# Approximate values from a learned model for materials that may not exist (not calculations)

the lanthanum manganese germanide La6MnGe2 (#71) was studied in ML-r2SCAN, where its plasma energy equals 1.4 eV.
Mg4IrSi (P4/mcc) was studied in ML-r2SCAN, where its plasma energy equals 4.3 eV.
Within ML-r2SCAN, intermetallic Hf10Nb6Zn13Pd (#12) is found to have a plasma energy of 2.4 eV.
Within ML-r2SCAN, intermetallic VMn3Co4 (#139) is found to have a plasma energy of 2.8 eV.
intermetallic Os3Ga2Zn (#123) was studied in ML-r2SCAN, where its plasma energy equals 7.0 eV.
CoCu3Ga12Rh2Zn (#119) was studied in ML-r2SCAN, where its plasma energy equals 4.7 eV.
Ca2ScBi5 (Cmmm) was studied in ML-r²SCAN+rVV10, where its plasma energy equals 5.3 eV.
Within ML-r2SCAN, the titanium platinum germanide TiPtGe (#62) is found to have a plasma energy of 0.9 eV.
intermetallic TiNi4Au4 (#139) was studied in ML-r2SCAN, where its plasma energy equals 4.0 eV.
Within ML-r2SCAN, intermetallic TiV2Al (#216) is found to have a plasma energy of 2.8 eV.
intermetallic WRh2Pt4 (#12) was studied in ML-r2SCAN, where its plasma energy equals 4.1 eV.
Within ML-r²SCAN+rVV10, Ni7SbSn4 (#8) is found to have a plasma energy of 3.9 eV.
Within ML-r2SCAN, La2ZrBi2 (R-3m) is found to have a plasma energy of 2.4 eV.
intermetallic Ta4Ir5Ga (#47) was studied in ML-r2SCAN, where its plasma energy equals 5.9 eV.
Within ML-r2SCAN, Bi7Ir5Pd42Sc7Th (#12) is found to have a plasma energy of 2.5 eV.
Within ML-r2SCAN, Y2Mn4Al3C3 (C2) is found to have a plasma energy of 1.5 eV.
Within ML-r2SCAN, Cu4Au3In2 (P-1) is found to have a plasma energy of 7.3 eV.
Within ML-r2SCAN, the yttrium vanadium manganese silicide YVMnSi2 (#119) is found to have a plasma energy of 2.5 eV.
Within ML-r2SCAN, intermetallic ScFe2Pd8 (#12) is found to have a plasma energy of 3.5 eV.
MgRu2Zn (I4/mmm) was studied in ML-r2SCAN, where its plasma energy equals 4.4 eV.
Within ML-r2SCAN, Sr2PdPt4Si3 (Cm) is found to have a plasma energy of 4.0 eV.
Within ML-r2SCAN, Y2Zn5InSnPd5 (Cmcm) is found to have a plasma energy of 4.4 eV.
Within ML-r²SCAN+rVV10, Ga3Li2Ru5Sb (#2) is found to have a plasma energy of 3.8 eV.
intermetallic TiCoRuSn (#216) was studied in ML-r2SCAN, where its plasma energy equals 2.8 eV.
Within ML-r2SCAN, intermetallic LaMg3Pd (#11) is found to have a plasma energy of 3.2 eV.
intermetallic ScRu2Y (#74) was studied in ML-r2SCAN, where its plasma energy equals 5.7 eV.
intermetallic Y6Co2Al (#71) was studied in ML-r2SCAN, where its plasma energy equals 1.5 eV.
Within ML-r2SCAN, intermetallic MgNb3Fe8 (#160) is found to have a plasma energy of 2.8 eV.
Within ML-r2SCAN, MgCr2Ga2 (P4/mbm) is found to have a plasma energy of 2.5 eV.
intermetallic La7Os4Co9 (#36) was studied in ML-r2SCAN, where its plasma energy equals 1.4 eV.
Within ML-r2SCAN, intermetallic Sr2Al26Ga3Ag6 (#166) is found to have a plasma energy of 4.5 eV.
Within ML-r2SCAN, the barium rhodium antimonide BaRh4Sb2 (#136) is found to have a plasma energy of 3.3 eV.